rock-salt KI(100) covered by monoclinic Ag2SiS3(001); ML-r2SCAN+rVV10 (remark: this method failed a lab check); work of separation per unit area 0.34 J m-2
Be7HgPo6Te2 (C2), interstitial H; an ML model of the study of a defect (r2SCAN, against HSE06's band edges) (remark: further charges may be stable); formation energy of the defect with the Fermi level at mid-gap, under growth conditions that favour it 1.26 eV
ordered RuSe0.25S1.75 (R3), selenium-on-ruthenium antisite defect; ML-r2SCAN with HSE06 band edges (remark: further charges may be stable); donor level (+/0) above Ev 0.86 eV
a-SiO2-TiO2 (molar ratio 57:43); ML-r2SCAN with HSE06's shift (remark: a learned potential made the glass; this method failed a lab check); predicted Tauc gap 4.62 eV
Zn81Ca19 metallic glass; ML-r²SCAN (remark: a learned potential made the glass; the modulus is about 15% above a fully relaxed glass's); modulus of elasticity in tension 54 GPa
Mn on an amorphous HfO2 substrate, with 4.5 interfacial O atoms per nm²; ML-r²SCAN (remark: a learned potential made the glass); rigid work of separation 2.93 J m-2
Ca3Ru2Au (P4/mmm); ML-r²SCAN; bulk modulus B0 61 GPa
InAs0.8125P0.1875/GaP0.25Sb0.75 on InAs0.625P0.375(001); ML-HSE06 with spin–orbit coupling (remark: this method failed a lab check); conduction band step from the first layer to the second layer 0.67 eV
ML PdSe2/Re(0001); ML-r2SCAN+rVV10 with HSE06 band edges (remark: this method failed a lab check); ΦBn 1.14 eV
α-BiTaO4(010) covered by D022 NbGa3(001); ML-r2SCAN+rVV10 (remark: this method failed a lab check); work of separation per unit area 0.95 J m-2
Th2SnN (P63/mmc); ML-r²SCAN; intrinsic resistivity at 300 K 30.0 μΩ-cm
AlV3O9 (C2/c), substitutional magnesium impurity at the aluminum site; ML-r2SCAN with HSE06 band edges (remark: further charges may be stable); acceptor level (0/-) above Ev 0.97 eV